Estimates for ideal, clean interfaces

| Compound | Functional | Remark | Ideal work of separation [J/m2] |
|---|---|---|---|
| tetragonal TiH2(112)/orthorhombic Ti3B4(001) | estimated r2SCAN+rVV10 | - | 3.46 |
| Cmc21 MoP2(010) on Fm-3m RbCl(100) | estimated r2SCAN+rVV10 | this method failed a lab check: work of separation | 0.25 |
| cubic TiRu(110)/tetragonal Ti4O5(100) | estimated r2SCAN+rVV10 | - | 3.21 |
| rhombohedral Ni3Se2(01-12)/cubic NiMnSb(111) | estimated r2SCAN+rVV10 | - | 2.38 |
| cubic Cu15Si4(100)/cubic Li(100) | estimated r2SCAN+rVV10 | - | 2.12 |
| Ta(110)–SiO2(0001) (quartz structure) interface | estimated r2SCAN+rVV10 | this method failed a lab check: a work of adhesion's change between two substrates | 0.24 |
| cubic ThSe(100)/cubic CuAu3(110) | estimated r2SCAN+rVV10 | - | 2.38 |
| Fd-3m LuRh2(110) on Ia-3 Gd2O3(110) | estimated r2SCAN+rVV10 | this method failed a lab check: work of separation | 2.07 |
| P6/mmm CoSn(10-10) on P63/mmc Ti(0001) | estimated r2SCAN+rVV10 | - | 4.19 |
| cubic CoSi2(110)/rhombohedral Y2C(10-14) | estimated r2SCAN+rVV10 | - | 2.72 |
| rhombohedral BaTiF6(10-10)/cubic PrN(100) | estimated r2SCAN+rVV10 | - | 0.69 |
| cubic YAg(110)/cubic Ni3Ge(100) | estimated r2SCAN+rVV10 | - | 3.87 |